Surrogate-model predictions

{"compound": "P4/mmm MnPd(101) on Fd-3m PrPt2(110)", "method": "ML-r2SCAN+rVV10", "work of separation [J/m²]": 3.42}
{"compound": "CuAu3(100)/GaAs(100) stack", "method": "ML-r2SCAN+rVV10", "remark": "this method failed a lab check: work of separation", "work of separation [J/m²]": 1.98}
{"compound": "Pnnm CuSe2(101) on Fm-3m TiN(100)", "method": "ML-r2SCAN+rVV10", "work of separation [J/m²]": 1.21}
{"compound": "HfSi(110)/Re(10-11) stack", "method": "ML-r2SCAN+rVV10", "work of separation [J/m²]": 4.46}
{"compound": "Pb3O4(100)/Cs2PtCl6(110) stack", "method": "ML-r2SCAN+rVV10", "work of separation [J/m²]": 0.33}
{"compound": "Zr(0001)/Sr(10-10) stack", "method": "ML-r2SCAN+rVV10", "work of separation [J/m²]": 1.8}
{"compound": "IrO2(100)/CsO(011) stack", "method": "ML-r2SCAN+rVV10", "remark": "this method failed a lab check: work of separation", "work of separation [J/m²]": 0.86}
{"compound": "I-42d ZnSiAs2(100) on P-4m2 AlInP2(001) [zincblende (100)]", "method": "ML-r2SCAN+rVV10", "work of separation [J/m²]": 0.83}
{"compound": "Ta(100)/tetragonal GeO2(100) stack", "method": "ML-r2SCAN+rVV10", "remark": "this method failed a lab check: work of separation", "work of separation [J/m²]": 3.81}
{"compound": "Ni(111) bonded to Nb-terminated Nb2AlC(0001)", "method": "ML-r2SCAN+rVV10", "remark": "this method has passed no lab check, and failed one on pairs that react", "work of separation [J/m²]": 5.39}
{"compound": "CaSe(100)/IrP3(100) stack", "method": "ML-r2SCAN+rVV10", "work of separation [J/m²]": 0.46}
{"compound": "ScTe(10-11)/LuPd(110) stack", "method": "ML-r2SCAN+rVV10", "work of separation [J/m²]": 1.65}
{"compound": "KSmS2(0001)/Ag2BaSnS4(010) stack", "method": "ML-r2SCAN+rVV10", "work of separation [J/m²]": 0.3}
{"compound": "Pt(001) bonded to Ca-terminated CaZrO3(010)", "method": "ML-r2SCAN+rVV10", "remark": "this method failed a lab check: a work of adhesion's change between two substrates", "work of separation [J/m²]": 1.62}
{"compound": "Pm-3m LaPb3(111) on Fm-3m Rb2PtCl6(111)", "method": "ML-r2SCAN+rVV10", "remark": "this method failed a lab check: work of separation", "work of separation [J/m²]": 0.74}
{"compound": "LaH2(111)/Ti3O(0001) stack", "method": "ML-r2SCAN+rVV10", "work of separation [J/m²]": 2.21}
{"compound": "Pm(0001)/trigonal SiO2(10-10) stack", "method": "ML-r2SCAN+rVV10", "remark": "this method failed a lab check: work of separation", "work of separation [J/m²]": 3.11}
{"compound": "Sm2O2Se(01-11)/YScO3(001) stack", "method": "ML-r2SCAN+rVV10", "work of separation [J/m²]": 1.33}
{"compound": "Te2O5(100)/RbHoS2(11-20) stack", "method": "ML-r2SCAN+rVV10", "work of separation [J/m²]": 1.16}
{"compound": "HfSi(110)/Sc2C(01-11) stack", "method": "ML-r2SCAN+rVV10", "work of separation [J/m²]": 2.46}
{"compound": "Pm-3m SrHg(110) on Cmcm TaB(001)", "method": "ML-r2SCAN+rVV10", "work of separation [J/m²]": 1.97}
{"compound": "ThN(100)/Pt6Si5(001) stack", "method": "ML-r2SCAN+rVV10", "work of separation [J/m²]": 2.89}
{"compound": "Mo(110) on SiO2(001) (α-cristobalite structure)", "method": "ML-r2SCAN+rVV10", "remark": "this method failed a lab check: a work of adhesion's change between two substrates", "work of separation [J/m²]": 2.4}
{"compound": "ScAl3(100)/Na(100) stack", "method": "ML-r2SCAN+rVV10", "work of separation [J/m²]": 1.03}